Surrogate-model predictions

ML-DFT-HSE06 gives silicon-site sulfur adjacent to silicon-site phosphorus in 4H-SiC (remark: shallow levels aren't counted) a (2+/3+) charge transition level above the VBM of 1.23 eV.
surrogate DFT-HSE06 gives the fluorine interstitial adjacent to hafnium-site boron in o-HfO2 [Pca21] (remark: shallow levels aren't counted) a (2-/0) charge transition level above the VBM of 1.76 eV.
ML-DFT-HSE06 gives the potassium interstitial adjacent to the fluorine interstitial in c-Si (remark: shallow levels aren't counted) a (0/2+) charge transition level above the VBM of 0.34 eV.
ML-DFT-HSE06 predicts that the manganese interstitial adjacent to hafnium-site molybdenum in hafnon (HfSiO4) (remark: shallow levels aren't counted) has a (5+/6+) charge transition level above the VBM of 0.58 eV.
estimated DFT-HSE06 gives an oxygen antisite on the tin site adjacent to tin-site germanium in rutile SnO2 (remark: shallow levels aren't counted) a (2-/-) charge transition level above the VBM of 2.77 eV.
surrogate DFT-HSE06 gives a silicon antisite on the nitrogen site adjacent to silicon-site arsenic in beta-Si3N4 (remark: shallow levels aren't counted) a (0/2+) charge transition level above the VBM of 1.82 eV.
ML-DFT-HSE06 predicts that the vanadium interstitial adjacent to the potassium interstitial in wurtzite BeO [P63mc] (remark: shallow levels aren't counted) has a (0/+) charge transition level above the VBM of 6.82 eV.
ML-estimated DFT-HSE06 predicts that the chromium interstitial adjacent to hafnium-site scandium in HfZrO4 (hafnium zirconium oxide) [Pc] (an ordered alloy) (remark: shallow levels aren't counted) has a (0/+) charge transition level above the VBM of 3.13 eV.
ML-estimated DFT-HSE06 predicts that aluminum-site lithium adjacent to oxygen-site chlorine in α-Al2O3 (remark: shallow levels aren't counted) has a (+/2+) charge transition level above the VBM of 0.52 eV.
ML-DFT-HSE06 predicts that boron-site calcium adjacent to nitrogen-site carbon in h-BN (remark: shallow levels aren't counted) has a (-/0) charge transition level above the VBM of 3.01 eV.
ML-estimated DFT-HSE06 predicts that I on O's site next to Sr on La's site in hexagonal La2O3 [P-3m1] (remark: shallow levels aren't counted) has a (0/2+) charge transition level above the VBM of 1.1 eV.
ML-estimated DFT-HSE06 gives Ti on In's site next to a vacancy of P in zinc-blende InP [F-43m] (remark: shallow levels aren't counted) a (-/0) charge transition level above the VBM of 1.16 eV.
estimated DFT-HSE06 predicts that the beryllium interstitial adjacent to arsenic-site bromine in zinc-blende AlAs (remark: shallow levels aren't counted) has a (2+/4+) charge transition level above the VBM of 0.05 eV.
surrogate DFT-HSE06 gives the nickel interstitial adjacent to sulfur-site chlorine in 2H-WS2 (remark: shallow levels aren't counted) a (0/+) charge transition level above the VBM of 1.04 eV.
surrogate DFT-HSE06 predicts that gallium-site cadmium adjacent to oxygen-site arsenic in beta-Ga2O3 (remark: shallow levels aren't counted) has a (2+/4+) charge transition level above the VBM of 1.53 eV.
estimated DFT-HSE06 predicts that the nickel interstitial adjacent to gallium-site beryllium in wurtzite GaN [P63mc] (remark: shallow levels aren't counted) has a (-/0) charge transition level above the VBM of 2.57 eV.